Approximate values from a learned model for materials that may not exist:

ML-r²SCAN run on ThSi4GeMo2Pt2 (1 0 1) (Pnma, #62) finished: work function = 4.34 eV
ML-r²SCAN+rVV10 run on SiSb2Se6 in bilayer form (remark: this method failed a lab check) finished: work of separation = 0.287 J/m²
ML-HSE06 run on Zn3TeSe2 (Imm2, #44) finished: formation energy = -0.77 eV/atom
ML-r²SCAN+U+rVV10 run on MnMoO4 (P2/c) finished: bulk modulus = 134 GPa
ML-r²SCAN+rVV10 run on Rb5Na2Li3O5 (Pm, #6) finished: mean lattice thermal conductivity with one isotope of each element at 300 K by the Boltzmann equation in r2SCAN = 1.20 W/(m K)
ML-r²SCAN with HSE06 band edges run on Zn2OS (I-42d, #122), native O interstitial, in the growth that favours it most (remark: further charges may be stable) finished: formation energy with Fermi level in mid gap = 2.08 eV
an ML model of the study of adsorption in HSE06 (starting from r²SCAN's structures) run on Pd5Ge2 (Fdd2), (111) surface finished: adsorption energy of H by HSE06 = -0.49 eV
ML-RPBE run on ZrIn (0 0 1) (P4/nmm, #129) finished: adsorption energy of N by RPBE = -0.44 eV
ML-PBEsol run on Zr3B2C3 (0 0 1) (P2/m, #10) finished: surface energy = 1.89 J/m2
ML-r²SCAN+rVV10 run on Sr3Y2P4 (R3, #146), at 300 K finished: isotopically pure lattice thermal conductivity = 1.93 W/(m K)
ML-r²SCAN run on Al2O3/crystalline AlMo interface (remark: a learned potential made the glass; this method failed a lab check) finished: effective work function = 3.95 eV
ML-r²SCAN run on HfFePd6 (Ibam) finished: plasma frequency = 3.51 eV
ML-r²SCAN+rVV10 run on Ga5AgO8 (F-43m, #216) finished: shear modulus = 52 GPa
ML-r²SCAN+rVV10 with HSE06 band edges run on PtS2 monolayer/Ag (100) interface (remark: this method failed a lab check) finished: electron barrier = 0.82 eV
ML-r²SCAN+rVV10 with HSE06 band edges run on Fe (110)–In2O3 (11−20) (corundum type) interface finished: electron barrier = -0.68 eV
ML-r²SCAN run on Li3Y2HoS6 (C2/m, #12) finished: formation energy = -2.13 eV/atom